ML-r²SCAN+rVV10 predicts that monolayer ZrNCl on Pb(100) has a unrelaxed work of separation of 0.28 J/m².
ML-r²SCAN+rVV10 predicts that monolayer PtS2 contacted by RhTe2 has a unrelaxed work of separation of 0.34 J/m².
ML-r²SCAN+rVV10 gives monolayer GeS contacted by Re(0001) a unrelaxed work of separation of 2.74 J/m².
ML-r²SCAN+rVV10 predicts that monolayer MoSi2N4 contacted by RuO2(110) has a unrelaxed work of separation of 0.39 J/m².
ML-r²SCAN+rVV10 predicts that monolayer GaTe contacted by Bi(0001) has a unrelaxed work of separation of 0.23 J/m².
ML-r²SCAN+rVV10 predicts that monolayer phosphorene contacted by 1T-TaS2 has a unrelaxed work of separation of 0.31 J/m².
ML-r²SCAN+rVV10 predicts that monolayer arsenene contacted by TiSe2 has a unrelaxed work of separation of 0.27 J/m².
ML-r²SCAN+rVV10 predicts that monolayer α-In2Se3 (octahedral In down) contacted by Fe(110) has a unrelaxed work of separation of 3.93 J/m².
ML-r²SCAN+rVV10 predicts that monolayer MoSe2 contacted by Fe(110) has a unrelaxed work of separation of 1.38 J/m².
ML-r²SCAN+rVV10 gives monolayer ZrS2 on HfTe2 a unrelaxed work of separation of 0.23 J/m².
ML-r²SCAN+rVV10 predicts that monolayer MoSi2N4 on Pd(111) has a unrelaxed work of separation of 0.61 J/m².
ML-r²SCAN+rVV10 gives monolayer PdS2 contacted by NbS2 a unrelaxed work of separation of 0.31 J/m².
ML-r²SCAN+rVV10 predicts that monolayer PtS2 on Ta2Se has a unrelaxed work of separation of 0.38 J/m².
ML-r²SCAN+rVV10 gives monolayer GaS contacted by Ag(111) a unrelaxed work of separation of 0.44 J/m².
ML-r²SCAN+rVV10 gives monolayer Bi2Te3 on ZrC(100) a unrelaxed work of separation of 0.51 J/m².
ML-r²SCAN+rVV10 predicts that monolayer WS2 contacted by HfN(100) has a unrelaxed work of separation of 1.25 J/m².